{"compound": "TlCu(MoO4)(OH)", "space_group": "P21/m", "method": "ML-r²SCAN shifted to the HSE06 gap", "ideal solar cell efficiency for a 0.5 μm thick absorber with direct absorption only [%]": 0.4}
{"compound": "Ag2TaNbO6", "space_group": "P4mm", "method": "ML-r²SCAN shifted to the HSE06 gap", "ideal solar cell efficiency for a 0.5 μm thick absorber with direct absorption only [%]": 1.0}
{"compound": "C24H12B2Cl4O4", "space_group": "Pmna", "method": "ML-r²SCAN+rVV10 shifted to the HSE06 gap", "ideal solar cell efficiency for a 0.5 μm thick absorber with direct absorption only [%]": 15.1}
{"compound": "P14H10BrN3Pd", "space_group": "C2/c", "method": "ML-r²SCAN+rVV10 shifted to the HSE06 gap", "ideal solar cell efficiency for a 0.5 μm thick absorber with direct absorption only [%]": 9.8}
{"compound": "KYGe2O6", "space_group": "C2/c", "method": "ML-r²SCAN shifted to the HSE06 gap", "ideal solar cell efficiency for a 0.5 μm thick absorber with direct absorption only [%]": 0.0}
{"compound": "Sr5Al2Si3O14", "space_group": "C2/c", "method": "ML-r²SCAN shifted to the HSE06 gap", "ideal solar cell efficiency for a 0.5 μm thick absorber with direct absorption only [%]": 0.0}
{"compound": "CsAuC6N6", "space_group": "P1", "method": "ML-r²SCAN shifted to the HSE06 gap", "ideal solar cell efficiency for a 0.5 μm thick absorber with direct absorption only [%]": 0.0}
{"compound": "LaBiO2I2", "space_group": "P4mm", "method": "ML-r²SCAN+rVV10 shifted to the HSE06 gap", "ideal solar cell efficiency for a 0.5 μm thick absorber with direct absorption only [%]": 5.5}
{"compound": "SrGe2O5", "space_group": "Cmce", "method": "ML-r²SCAN shifted to the HSE06 gap", "ideal solar cell efficiency for a 0.5 μm thick absorber with direct absorption only [%]": 0.0}
{"compound": "Ra2CuO2Cl", "space_group": "P-1", "method": "ML-r²SCAN shifted to the HSE06 gap", "ideal solar cell efficiency for a 0.5 μm thick absorber with direct absorption only [%]": 0.5}
{"compound": "RbSrPS4", "space_group": "P21/m", "method": "ML-r²SCAN+rVV10 shifted to the HSE06 gap", "ideal solar cell efficiency for a 0.5 μm thick absorber with direct absorption only [%]": 0.1}
{"compound": "HgGeN2", "space_group": "Pna21", "method": "ML-r²SCAN shifted to the HSE06 gap", "ideal solar cell efficiency for a 0.5 μm thick absorber with direct absorption only [%]": 20.4}
{"compound": "Ag2PoO3", "space_group": "Cmme", "method": "ML-r²SCAN shifted to the HSE06 gap with spin–orbit coupling", "ideal solar cell efficiency for a 0.5 μm thick absorber with direct absorption only [%]": 8.4}
{"compound": "C14H16CdF6N8O6S2", "space_group": "P-1", "method": "ML-r²SCAN+rVV10 shifted to the HSE06 gap", "ideal solar cell efficiency for a 0.5 μm thick absorber with direct absorption only [%]": 0.0}
{"compound": "AgSnF5", "space_group": "Cm", "method": "ML-r²SCAN shifted to the HSE06 gap", "ideal solar cell efficiency for a 0.5 μm thick absorber with direct absorption only [%]": 0.5}
{"compound": "Cs2Zn3S4", "space_group": "Ibam", "method": "ML-r²SCAN shifted to the HSE06 gap", "ideal solar cell efficiency for a 0.5 μm thick absorber with direct absorption only [%]": 0.1}
{"compound": "Ca4ZrN4", "space_group": "P-43m", "method": "ML-r²SCAN+rVV10 shifted to the HSE06 gap", "ideal solar cell efficiency for a 0.5 μm thick absorber with direct absorption only [%]": 4.4}
{"compound": "TlHS3", "space_group": "C2", "method": "ML-r²SCAN shifted to the HSE06 gap", "ideal solar cell efficiency for a 0.5 μm thick absorber with direct absorption only [%]": 8.8}
{"compound": "AgCaMnF6", "space_group": "C2/c", "method": "ML-r²SCAN+U shifted to the HSE06 gap", "ideal solar cell efficiency for a 0.5 μm thick absorber with direct absorption only [%]": 10.8}
{"compound": "calcium pyrovanadate", "space_group": "P21/c", "method": "ML-r²SCAN shifted to the HSE06 gap", "ideal solar cell efficiency for a 0.5 μm thick absorber with direct absorption only [%]": 0.0}
{"compound": "Ba3MgNp2As6", "space_group": "C2/m", "method": "ML-r²SCAN shifted to the HSE06 gap", "ideal solar cell efficiency for a 0.5 μm thick absorber with direct absorption only [%]": 23.6}
{"compound": "BaSrRe4O16", "space_group": "Pmc21", "method": "ML-r²SCAN+rVV10 shifted to the HSE06 gap", "ideal solar cell efficiency for a 0.5 μm thick absorber with direct absorption only [%]": 0.0}
{"compound": "Cs2MgCdCl6", "space_group": "P-3m1", "method": "ML-r²SCAN+U+rVV10 shifted to the HSE06 gap", "ideal solar cell efficiency for a 0.5 μm thick absorber with direct absorption only [%]": 0.0}
{"compound": "Sr2SeS", "space_group": "P63/mmc", "method": "ML-r²SCAN+rVV10 shifted to the HSE06 gap", "ideal solar cell efficiency for a 0.5 μm thick absorber with direct absorption only [%]": 0.5}
{"compound": "C31H24N9O", "space_group": "P1", "method": "ML-r²SCAN+rVV10 shifted to the HSE06 gap", "ideal solar cell efficiency for a 0.5 μm thick absorber with direct absorption only [%]": 16.9}
{"compound": "AuP", "space_group": "C2/m", "method": "ML-r²SCAN+rVV10 shifted to the HSE06 gap", "ideal solar cell efficiency for a 0.5 μm thick absorber with direct absorption only [%]": 15.2}
{"compound": "As12H14ZnCl2N2", "space_group": "P21/c", "method": "ML-r²SCAN+rVV10 shifted to the HSE06 gap", "ideal solar cell efficiency for a 0.5 μm thick absorber with direct absorption only [%]": 10.3}
{"compound": "Ca4V2O9", "space_group": "P-1", "method": "ML-r²SCAN+U shifted to the HSE06 gap", "ideal solar cell efficiency for a 0.5 μm thick absorber with direct absorption only [%]": 0.1}
{"compound": "Cs2CoCeO6", "space_group": "Fm-3m", "method": "ML-r²SCAN shifted to the HSE06 gap with spin–orbit coupling", "ideal solar cell efficiency for a 0.5 μm thick absorber with direct absorption only [%]": 24.6}
{"compound": "Li2ScNpO6", "space_group": "R3", "method": "ML-r²SCAN shifted to the HSE06 gap with spin–orbit coupling", "ideal solar cell efficiency for a 0.5 μm thick absorber with direct absorption only [%]": 6.9}
{"compound": "SrGe5Te2Se2S12", "space_group": "P-1", "method": "ML-r²SCAN+rVV10 shifted to the HSE06 gap", "ideal solar cell efficiency for a 0.5 μm thick absorber with direct absorption only [%]": 19.7}
{"compound": "NaMnI3", "space_group": "R-3", "method": "ML-r²SCAN+U+rVV10 shifted to the HSE06 gap", "ideal solar cell efficiency for a 0.5 μm thick absorber with direct absorption only [%]": 0.1}